Surrogate-model predictions for possibly hypothetical materials (not simulated directly)

* anticotunnite Li2O, point defect N_{O}: ML-HSE (remark: further charges may be stable) (0/-1) level relative to the valence band maximum 2.46 eV
* Fm-3m Pt(110) on Pnna BiNbO4(010): ML-r2SCAN+rVV10 with HSE06 band edges (remark: this method failed a lab check) electron injection barrier 1.90 eV
* CaMg2RuH8 (P-1): ML-HSE estimated band gap 3.51 eV
* NiTe2–1L-HfS2 interface: ML-r2SCAN+rVV10 with HSE06 band edges (remark: this method failed a lab check) electron injection barrier 0.28 eV
* cubic NaCl(100)/cubic AlAs(100) interface, fit 2: ML-r2SCAN+rVV10 with HSE06 band edges valence band offset (NaCl relative to AlAs) -4.02 eV
* bcc Ru, single protactinium impurity atom: ML-r²SCAN solution energy relative to the elemental solute -0.03 eV
* intermetallic Mg8PtAl2 (C2/m): ML-r²SCAN formation energy -0.19 eV atom⁻¹
* WSi2(110) (molybdenum disilicide type) with a La(001) overlayer: ML-r2SCAN+rVV10 (remark: this method failed a lab check) reversible work per unit area to separate the interface into two free surfaces 2.83 J m-2
* intermetallic Sc4NiRh2Ga (Cmmm): ML-r²SCAN plasma frequency ωp 4.53 eV
* Mg2Ru5SiGa2 (P4/mbm): ML-r²SCAN estimated band gap 0.00 eV
* ZrTi3O8 (P-1): ML-r²SCAN estimated band gap 2.80 eV
* tantalum tin selenide Ta2Sn3Se8 (Pbam), point defect V_{Ta}: ML-r2SCAN with HSE06 band edges (remark: further charges may be stable) (+1/0) level relative to the valence band maximum 0.33 eV